Estimates, from a fitted model

At ambient conditions the ML-estimated average volume per atom of SrAl2Pt2O8 is 13.37 Å³.